| compound | symmetry | case | functional | remark | result |
|---|---|---|---|---|---|
| Sc4MgSb5 | Immm, #71 | - | ML-HSE06 | - | predicted VBM–CBM gap 0.00 eV |
| pentamolybdenum trisilicide/Cd2SeTe(001) interface | - | - | ML-r²SCAN with HSE06 band edges | this method failed a lab check | Schottky barrier height for electrons 0.07 eV |
| CaMn(SO4)2 | I-4m2, #119 | - | ML-r²SCAN+U and HSE06 | - | static dielectric constant ε_0 9.1 |
| amorphous (Ta2O5)0.227(TiO2)0.393(ZrO2)0.38 | - | - | ML-r²SCAN+rVV10 | a learned potential made the glass | per-atom formation energy -3.30 eV atom⁻¹ |
| La4Cu3 | R-3c | - | ML-r2SCAN | - | elastic shear modulus 12.0 GPa |
| Y7Al13 | P-3m1, #164 | - | ML-r2SCAN | - | intraband plasma frequency 2.76 eV |
| Ni3Zn13 | Amm2 | - | ML-r2SCAN | - | intraband plasma frequency 6.27 eV |
| amorphous Al40Si39Hf12Co9 oxynitride with 7% N | - | - | ML-r²SCAN+rVV10 | a learned potential made the glass | Young's modulus (Y) 114 GPa |
| Sr5Pd2Sn | I4/mcm, #140 | - | ML-r2SCAN | - | intraband plasma frequency 1.87 eV |
| ScCo/InGaAs2(110) interface | - | - | ML-r2SCAN | - | interfacial energy σ -0.21 J m⁻² |
| Al(SeH)Se | Pca21, #29 | aluminum on the selenium site, optimal growth conditions for forming the defect | ML-r²SCAN+rVV10 with HSE06 band edges | further charges may be stable | formation energy with the Fermi level at midgap 4.47 eV |
| ML arsenene contacted by rhenium(0001) | - | - | ML-r²SCAN+rVV10 | - | W_ad (unrelaxed) 1.74 J m⁻² |
| Zr4Cr7B2N2 | P63/mcm, #193 | - | ML-r2SCAN | - | bulk modulus K 169 GPa |
| Zn3ZrO5 | P2/c | - | ML-r2SCAN | - | enthalpy of formation -2.25 eV atom⁻¹ |
| perovskite NaZnF3 | - | - | ML-r2SCAN | - | r2SCAN electronic dielectric constant 2.22 |
| Ca2VN3 | C2/c, #15 | Ca and V on each other's sites, charge: 0 | ML-r2SCAN | - | ΔE for site exchange of a nearby atom pair 4.56 eV |
| CuHgBe5AlTe8 | P-42m, #111 | hydrogen at an interstitial site | an ML model of the study of a defect (r²SCAN, against HSE06's band edges) | further charges may be stable | defect formation energy for a midgap Fermi level, minimized over the allowed atomic chemical potentials 1.51 eV |
| MnCr6Mo | C2/m, #12 | - | ML-r2SCAN | - | intraband plasma frequency 2.46 eV |
| Ba4Ni | Pm-3m, #221 | - | ML-r2SCAN | - | predicted VBM–CBM gap 0.00 eV |
| Gd3SnN | Pm-3m, #221 | - | ML-r2SCAN | - | elastic shear modulus 56 GPa |
| Si0.0625Ge0.9375/Si0.21875Ge0.78125 on Ge(110) | - | - | ML-HSE06+SOC | this method failed a lab check | conduction band offset of Si0.21875Ge0.78125 with respect to Si0.0625Ge0.9375 0.00 eV |
| B7AlP8 | F-43m, #216 | vacant aluminum site, optimal growth conditions for forming the defect | ML-r²SCAN with HSE06 band edges | further charges may be stable | formation energy with the Fermi level at midgap 3.52 eV |
| amorphous Sr43Ge15Se42 | - | - | ML-r²SCAN+rVV10 | a learned potential made the glass | mass density 4.52 g cm⁻³ |
| Sc8Ga5SiIrPt | C2/c, #15 | - | ML-r2SCAN | - | elastic shear modulus 50 GPa |
| amorphous Al60Si24La16 oxynitride with 40% N | - | - | ML-r2SCAN | a learned potential made the glass | predicted electronic band gap taking tail states into account 3.02 eV |
| crystalline AlMo/hafnium oxide, with 2 O/nm² at the interface | - | - | ML-r2SCAN | a learned potential made the glass | W_sep (unrelaxed) 2.73 J m⁻² |
| amorphous In0.71La0.29O1.286N0.143 | - | - | ML-r²SCAN+rVV10 | a learned potential made the glass | Young's modulus (Y) 91 GPa |
| ZrPtGe2 | Pnma, #62 | - | ML-r2SCAN | - | predicted VBM–CBM gap 0.00 eV |
| amorphous Fe59Mg20Hf14Ti7 oxide | - | - | ML-r²SCAN with HSE06's shift | a learned potential made the glass; this method failed a lab check | predicted E_g (Tauc) 4.06 eV |
| Ta2O5 | P2/m, #10 | - | ML-HSE06 | - | high-frequency dielectric constant ε_∞ 4.48 |
| boron arsenide (100)/thorium dioxide (111) junction | - | - | ML-r²SCAN+rVV10 with HSE06 band edges | - | valence band offset of BAs with respect to ThO2 3.93 eV |
| ZrSnO3 | P4mm, #99 | - | ML-r2SCAN | - | r2SCAN electronic dielectric constant 5.71 |